Estimated by a model fitted to DFT

Calculations on Pm-3n V3Ge(111) on R-3m Ba3V2O8(0001) with surrogate r2SCAN+rVV10 (remark: this method failed a lab check: work of separation) yield a work of separation of 1.04 J/m².
Calculations on a tetragonal CuAl₂(110)/trigonal MgCl₂(0001) stack with surrogate r2SCAN+rVV10 (remark: this method failed a lab check: work of separation) yield a work of separation of 0.26 J/m².
Calculations on a TaN(112̄0) (P6̄2m)/TiO₂(100) (P4₂/mnm) stack with surrogate r2SCAN+rVV10 (remark: this method failed a lab check: work of separation) yield a work of separation of 2.05 J/m².
With surrogate r2SCAN+rVV10, we obtain for a cubic HfB₁₂(100)/tetragonal Ba₂OTe(001) stack (remark: this method failed a lab check: work of separation) a work of separation of 1.04 J/m².
Calculations on Im-3m Mo(110) on Pbam Ru5Si3(010) with surrogate r2SCAN+rVV10 yield a work of separation of 4.93 J/m².
Calculations on a hexagonal Sr(101̄1)/trigonal CaMg₂As₂(101̄1) stack with surrogate r2SCAN+rVV10 (remark: this method failed a lab check: work of separation) yield a work of separation of 1.07 J/m².
With surrogate r2SCAN+rVV10, we obtain for a hexagonal Nb₄AlC₃(0001)/orthorhombic KO(111) stack (remark: this method failed a lab check: work of separation) a work of separation of 0.38 J/m².
Calculations on a β-Co(111)/rhombohedral CrBr₃(0001) stack with surrogate r2SCAN+rVV10 (remark: this method failed a lab check: work of separation) yield a work of separation of 0.39 J/m².
Calculations on P63/mmc Re(10-10) on P63/mmc Ta2AlC(0001) with surrogate r2SCAN+rVV10 yield a work of separation of 6.08 J/m².
Calculations on a rhombohedral CsICl₂(101̄1)/cubic ZnTe(110) stack with surrogate r2SCAN+rVV10 yield a work of separation of 0.53 J/m².
Calculations on a cubic Ir(100)/monoclinic TaTe₂(201̄) stack with surrogate r2SCAN+rVV10 yield a work of separation of 1.84 J/m².
With surrogate r2SCAN+rVV10, we obtain for a rhombohedral Bi₂Te₃(0001)/tetragonal Tb₂O₂Te(101) stack a work of separation of 0.43 J/m².
Calculations on an orthorhombic Ta₅B₆(010)/hexagonal ScB₂(101̄1) stack with surrogate r2SCAN+rVV10 yield a work of separation of 4.74 J/m².
Calculations on an orthorhombic PtGe₂(101)/monoclinic Co₂Al₉(001) stack with surrogate r2SCAN+rVV10 yield a work of separation of 2.93 J/m².
Calculations on an orthorhombic ScSi(010)/chalcopyrite MgGeAs₂(100) stack with surrogate r2SCAN+rVV10 (remark: this method failed a lab check: work of separation) yield a work of separation of 1.79 J/m².
Calculations on an α-Tl(0001)/rhombohedral HgIn(112̄0) stack with surrogate r2SCAN+rVV10 yield a work of separation of 0.93 J/m².